Estimated by a model fitted to DFT

Formula & Space group & System & Theory & Remark & Result \\
\hline
fluorite CeO2 & - & C on O's site next to Si on Ce's site & estimated HSE06 & - & E_B (neutral) 1.63 eV \\
monoclinic HfO2 & - & F at an interstitial site as a nearest neighbour of Mo substituting for Hf & estimated HSE06 & shallow levels aren't counted & -1/-2 level relative to the VBM 4.7 eV \\
monoclinic ZrO2 & - & Ge_Zr-Lu_Zr complex & ML-HSE06 & shallow levels aren't counted & 0/-1 level relative to the VBM 0.87 eV \\
α-Al2O3 & R-3c & 1NN complex of Ca substituting for Al with Se on the O sublattice & surrogate HSE06 & shallow levels aren't counted & +3/+2 ionization level above the VBM 0.9 eV \\
bulk hexagonal BN & - & Y on B's site next to a vacancy of B & surrogate HSE06 & - & fixed-charge binding energy for Y_B(0) + v_B(-2) → Y_B–v_B(-2) 2.89 eV \\
wurtzite ZnO & P63mc & F on O's site next to interstitial Cu & surrogate HSE06 & - & complex binding energy, F_O(+1) + Cu_i(+1) + 2 e⁻ → F_O–Cu_i(0) -0.36 eV \\
4H-SiC & P63mc & complex of zirconium substituting for silicon and a nitrogen atom at an interstitial site & ML-HSE06 & - & neutral binding energy 0.74 eV \\
quartz-type GeO2 & - & Be on Ge's site next to Be on Ge's site & ML-HSE06 & shallow levels aren't counted & -3/-4 level, VBM-referenced 4.44 eV \\
wurtzite AlN & - & Sn occupying one Al site and an interstitial K atom on neighbouring sites & ML-predicted HSE06 & - & fixed-charge binding energy for Sn_Al(+1) + K_i(+1) → Sn_Al–K_i(+2) -0.49 eV \\
rhombohedral LaAlO3 & - & nearest-neighbour pair of the F_O substitutional defect and an extra Ni atom between lattice sites & ML-estimated HSE06 & - & binding energy of the pair in charge state +3 -0.17 eV \\
wurtzite GaN & - & extra, interstitial hydrogen atom beside zirconium in place of one gallium atom & ML-estimated HSE06 & - & binding energy when E_F lies at the valence band's top -0.24 eV \\
α-quartz SiO2 & - & C on Si's site next to interstitial Be & estimated HSE06 & - & fixed-charge binding energy (q = -2) 2.77 eV \\
WSe2 & P63/mmc & B_int(-1), bulk 2H & estimated HSE06 & - & kinetic barrier to long-range diffusion 1.26 eV \\
β-Ga2O3 & - & extra, interstitial copper atom paired with an extra, interstitial lithium atom & ML-HSE06 & - & energy released by the reaction Cu_i(+1) + Li_i(+1) → Cu_i–Li_i(+2) -0.11 eV \\
tetragonal SrTiO3 & - & Ba on Sr's site next to Zn on Sr's site & surrogate HSE06 & shallow levels aren't counted & transition level below conduction band (+1/0) 2.98 eV \\
zinc-blende GaSb & - & complex of the Ge_Ga substitutional defect and a single Ga vacancy at nearest-neighbour separation & ML-estimated HSE06 & shallow levels aren't counted & 0/-1 thermodynamic level (from VBM) 0.09 eV \\
C & Fd-3m & Be_C-Ni_i complex & ML-estimated HSE06 & shallow levels aren't counted & energy of the +1/0 transition above the valence band top 0.89 eV \\
diamond cubic Si & Fd-3m & complex of a Nb_Si substitution and a V_Si vacancy & ML-HSE06 & shallow levels aren't counted & location of ε(-1/-2) above the valence band edge 1.11 eV \\
ZnTe & - & La_int^+3, zinc-blende & ML-HSE06 & - & migration barrier 1.33 eV \\
CdTe & - & interstitially diffusing N carrying total charge 0, zinc-blende & surrogate r2SCAN & - & energy barrier for diffusion (excluding formation) 0.85 eV \\
diamond-cubic Ge & - & first-neighbour pair formed by a single N interstitial and Cl substituting for Ge & surrogate HSE06 & - & binding energy of the pair in charge state +2 1.82 eV \\
hafnon (HfSiO4) & - & Sn substituting for Si beside Al in place of one Si atom & ML-estimated HSE06 & - & reaction energy gain for Al_Si(-1) + Sn_Si(0) → Al_Si–Sn_Si(-1) -0.02 eV \\
β-silicon nitride & - & interstitial vanadium diffusion, q = 0 & ML-estimated DFT-HSE06 & - & migration barrier 0.67 eV \\
cubic Y2O3 & Ia-3 & C_Y substitution next to a sulfur atom occupying an oxygen site & ML-predicted HSE06 & - & binding energy (positive if they attract) (between neutral defects) 2.03 eV \\
ZnS & F-43m & ruthenium migration by the interstitial mechanism, zinc-blende, charge +1 & estimated r2SCAN & - & migration barrier 0.71 eV \\
ZB GaAs & - & first-neighbour pair formed by Sn at a site normally held by Ga and Se at a site normally held by As & ML-predicted HSE06 & shallow levels aren't counted & energy of the +2/0 transition below the conduction band bottom 0.32 eV \\
rutile TiO2 & P42/mnm & In_Ti-Mn_i complex & surrogate HSE06 & - & Fermi-level-dependent binding energy at mid-gap 0.28 eV \\
cuprite Cu2O & - & F_O-S_O complex & ML-estimated HSE06 & shallow levels aren't counted & thermodynamic charge transition level (+1/-1) from the valence band 0.92 eV \\
SnO & - & +3 state of diffusing La interstitials, tetragonal & ML-estimated r2SCAN & - & migration barrier 1.24 eV \\
cubic In2O3 & - & nearest-neighbour pair of an interstitial H atom and C at an interstitial site & ML-HSE06 & - & E_B (neutral) 0.94 eV \\
zinc-blende GaP & F-43m & Ba on Ga's site next to interstitial C & ML-estimated HSE06 & - & defect-pair binding energy for Ba_Ga(-1) + C_i(+1) → Ba_Ga–C_i(0) 1.11 eV \\
WS2 & - & +1 state of interstitial Bi atoms, bulk 2H & ML-predicted r2SCAN & - & migration enthalpy 1.25 eV \\